| Formula | Space group | Theory | Predicted band-gap energy [eV] |
|---|---|---|---|
| ZnZrF6 | Pmn21, #31 | ML-r2SCAN | 6.35 |
| Ta4Fe5Al | P4/mmm, #123 | ML-r2SCAN | 0.00 |
| LaAg3Al | P21/m, #11 | ML-r2SCAN | 0.00 |
| CeZr14Sb7As7H6Ru22 | P21, #4 | ML-r2SCAN | 0.00 |
| Pb2InWO6 | I4/mmm, #139 | ML-r2SCAN+U | 1.12 |
| GePd6Ga4 | P-6m2, #187 | ML-r2SCAN | 0.00 |
| C9H13ClO6S | P21, #4 | ML-r2SCAN+rVV10 | 4.54 |
| Cu3Ge2Zn3 | Fd-3m, #227 | ML-r2SCAN+rVV10 | 0.00 |
| C2H6Br4O4PK | Fdd2, #43 | ML-r2SCAN+rVV10 | 4.66 |
| Na2NbSe3 | P-1, #2 | ML-r2SCAN+rVV10 | 0.53 |
| KCd6Al5As4S8 | R3m, #160 | ML-r2SCAN+rVV10 | 1.50 |
| La6In2Al | P-62m, #189 | ML-r2SCAN | 0.00 |
| Ge3Cd4 | R3m, #160 | ML-rev-vdW-DF2 | 0.00 |
| Si16H15ClN2B6 | P-1 | ML-r2SCAN+rVV10 | 1.85 |
| BaAuSbSe3 | P21/m, #11 | ML-r2SCAN+rVV10 | 0.57 |
| Zr8AuAl2Bi4N4 | Pm, #6 | ML-r2SCAN | 0.00 |
| PdSbSe4 | C2/m | ML-r2SCAN+rVV10 | 0.00 |
| NiScAlS4 | P4/nmm | ML-r2SCAN+rVV10 | 0.18 |
| La8InSi4Ru2Pt3 | P-6m2, #187 | ML-r2SCAN | 0.00 |
| Ir5RuO10 | P-4m2, #115 | ML-r2SCAN | 0.00 |
| Cs2CaH4 | I4/mmm, #139 | ML-r2SCAN | 3.53 |
| Sc2Ti2Ni9S10 | F-43m | ML-r2SCAN+rVV10 | 0.00 |
| LiPbF3 | Cm, #8 | ML-r2SCAN | 4.93 |
| Cu3PuSe3 | Pnma, #62 | ML-r2SCANh | 1.10 |